Estimates for ideal, clean interfaces

- D0a Cu3Al (001)/cubic iron (100) interface: ML-r²SCAN+rVV10 ideal work of separation (W_sep) 3.1 J/m^2
- Pm-3m NbIr3(111) on F-43m GaP(110): ML-r²SCAN+rVV10 (remark: this method failed a lab check: work of separation) ideal work of separation (W_sep) 2.8 J/m^2
- cubic scandium arsenide (100)/stannite-type Cu2CdGeTe4 (001) interface: ML-r²SCAN+rVV10 (remark: this method failed a lab check: work of separation) ideal work of separation (W_sep) 0.7 J/m^2
- tetragonal palladium sulfide (110)/cubic SiC2N4 (110) interface: ML-r²SCAN+rVV10 ideal work of separation (W_sep) 1.1 J/m^2
- D88 pentatitanium trisilicide (0001)/hexagonal lithium arsenide (10-10) interface: ML-r²SCAN+rVV10 (remark: this method failed a lab check: work of separation) ideal work of separation (W_sep) 1.6 J/m^2
- I41/amd Mo2N(001) on Pm-3m ThRh3(110): ML-r²SCAN+rVV10 ideal work of separation (W_sep) 3.9 J/m^2
- orthorhombic silicon diselenide (010)/tetragonal copper gallium diselenide (101) interface: ML-r²SCAN+rVV10 ideal work of separation (W_sep) 0.4 J/m^2
- rhombohedral Sb2Te2Se (0001)/rhombohedral Ge4As2Te7 (0001) interface: ML-r²SCAN+rVV10 ideal work of separation (W_sep) 0.3 J/m^2
- hexagonal magnesium (10-10)/orthorhombic calcium sulfate (001) interface: ML-r²SCAN+rVV10 (remark: this method failed a lab check: work of separation) ideal work of separation (W_sep) 0.4 J/m^2
- orthorhombic trinickel boride (010)/rhombohedral PtTe (0001) interface: ML-r²SCAN+rVV10 ideal work of separation (W_sep) 2.5 J/m^2
- cubic zirconium carbide (100)/cubic rubidium auride oxide (100) interface: ML-r²SCAN+rVV10 (remark: this method failed a lab check: work of separation) ideal work of separation (W_sep) 0.7 J/m^2
- body-centered cubic lithium (100)/rhombohedral RbHoS2 (0001) interface: ML-r²SCAN+rVV10 (remark: this method failed a lab check: work of separation) ideal work of separation (W_sep) 0.2 J/m^2
- I4/mmm Pt2Si(100) on Pnma YCuS2(100): ML-r²SCAN+rVV10 (remark: this method failed a lab check: work of separation) ideal work of separation (W_sep) 1.5 J/m^2
- hexagonal terbium (0001)/α-Al (111) interface: ML-r²SCAN+rVV10 ideal work of separation (W_sep) 2.6 J/m^2
- orthorhombic Ta3S2 (010)/cubic lithium chloride (100) interface: ML-r²SCAN+rVV10 (remark: this method failed a lab check: work of separation) ideal work of separation (W_sep) 0.2 J/m^2
- α-Ga (100)/cubic manganese sulfide (100) interface: ML-r²SCAN+rVV10 (remark: this method failed a lab check: work of separation) ideal work of separation (W_sep) 0.7 J/m^2
- tetragonal Ti5Si4 (001)/monoclinic lutetium niobate (110) interface: ML-r²SCAN+rVV10 (remark: this method failed a lab check: work of separation) ideal work of separation (W_sep) 1.8 J/m^2
- tetragonal FeNi (001)/rhombohedral Pd20Te7 (11-20) interface: ML-r²SCAN+rVV10 ideal work of separation (W_sep) 3 J/m^2
- tantalum nitride (10-11) (P-62m)/cubic Laves phase ScNi2 (100) interface: ML-r²SCAN+rVV10 ideal work of separation (W_sep) 3.3 J/m^2
- cubic scandium monoselenide (100)/orthorhombic zirconium pentatelluride (010) interface: ML-r²SCAN+rVV10 ideal work of separation (W_sep) 0.6 J/m^2
- tetragonal tungsten monoboride (001)/cubic neodymium monoselenide (100) interface: ML-r²SCAN+rVV10 ideal work of separation (W_sep) 2.1 J/m^2
- Cmcm YGe(001) on P42/mnm SnO2(100): ML-r²SCAN+rVV10 (remark: this method failed a lab check: work of separation) ideal work of separation (W_sep) 2 J/m^2
- P4/mmm MnPd(110) on P63/mmc Lu(0001): ML-r²SCAN+rVV10 ideal work of separation (W_sep) 3.4 J/m^2
- tetragonal SrGa4 (101)/hexagonal tantalum diboride (10-11) interface: ML-r²SCAN+rVV10 ideal work of separation (W_sep) 2.2 J/m^2